Estimates, from a fitted model

Columns: ML-estimated room-temperature thermal conductivity [W/(m K)]; ML-estimated bulk modulus B [GPa]
K2TiS3: 1.40, 26.8
neodymium digermanate: 2.21, 133
Ca$_4$P$_3$ (Cmcm): 2.63, 53
La$_5$Cu$_{6.23}$Li$_{0.1}$N$_7$O$_4$: 2.80, 114
Cd$_{0.6}$Sr$_{0.4}$F$_2$: 1.95, 76
Rb$_2$CdGe$_{0.6}$Si$_{0.4}$O$_4$: 1.29, 56
Li0.73Rb0.27GaSe2: 1.82, 36.6
Cd$_2$Si (Fm-3m): 10.5, 63
Er1 Fe3 O6: 5.2, 173
Tm$_2$Si$_2$S$_7$: 1.92, 53
Tl3Nb0.02V0.98Se4: 0.295, 25.7
KAgTiF$_6$: 0.84, 37.9
BeAl$_{1.99}$Cr$_{0.01}$O$_4$: 31.2, 246
CaTe$_3$: 8.3, 31.4
In3Al5O12: 8.9, 202
Sr$_3$ZnSiH$_2$O$_7$: 1.49, 81
InGePd$_3$: 16.3, 137
osmium(IV) fluoride: 3.14, 28.2
Cd$_{0.19}$Hg$_{0.81}$Te: 0.94, 42.3
Ca$_{1.008}$Mg$_{0.9446}$Zn$_{0.0394}$Fe$_{0.005}$Mn$_{0.003}$C$_2$O$_6$: 5.4, 98
Rb$_4$Yb$_2$TeW$_4$O$_{19}$: 1.71, 67
O$_{0.4}$Te$_{0.6}$: 2.68, 32.3
CuCr$_{1.7}$Sn$_{0.3}$S$_4$: 1.85, 91
Sc0.07Al0.93N: 15.9, 196